A fitted model's guesses for known or invented materials (not calculations):

Calculations on Rb2FeGeO4 in I-4 with ML-r²SCAN+U and HSE06 yield an optical dielectric constant of 3.00.

Calculations on SrMoOF4 in Pbcm with ML-r²SCAN+U and HSE06 yield an optical dielectric constant of 3.16.

Calculations on SmInO$_{3}$ in #15 with ML-HSE06 yield an optical dielectric constant of 3.84.

Calculations on SrSi6N8 in Imm2 with ML-r2SCAN yield an optical dielectric constant of 4.35.

Calculations on Dy4Cr3B11O27 in P1 with ML-HSE06 yield an optical dielectric constant of 3.28.

Calculations on TlLaSe$_{2}$ in #194 with ML-r2SCAN yield an optical dielectric constant of 7.11.

Calculations on Ni$_{2}$V$_{2}$O$_{7}$ (nickel(II) pyrovanadate) in #97 with ML-PBEsol+U yield an optical dielectric constant of 5.76.

Calculations on KYO$_{2}$ in #166 with ML-HSE06 yield an optical dielectric constant of 3.19.

Calculations on PrPaO$_{4}$ in #57 with ML-r2SCAN yield an ε$_{∞}$ (r2SCAN) of 4.91.

With ML-HSE06, we obtain for ZnFe$_{2}$SnO$_{6}$ in #146 an optical dielectric constant of 4.93.

Calculations on weberite-type Y$_{3}$TaO$_{7}$ in #20 with ML-HSE06 yield an optical dielectric constant of 3.91.

Calculations on Mg$_{2}$Hg$_{2}$TeS$_{3}$ in #5 with ML-HSEsol yield an optical dielectric constant of 5.84.

With ML-HSE06, we obtain for KAl$_{5}$GeSe$_{4}$ in #166 an optical dielectric constant of 6.22.

Calculations on Ba$_{5}$Y$_{6}$As$_{2}$O$_{19}$ in #74 with ML-r2SCAN yield an ε$_{∞}$ (r2SCAN) of 3.96.

With ML-r²SCAN0, we obtain for C$_{8}$H$_{16}$Cl$_{2}$O$_{2}$Pt in #15 an optical dielectric constant of 2.62.

With ML-r2SCAN, we obtain for NaSrScMoO$_{6}$ in #7 an optical dielectric constant of 4.93.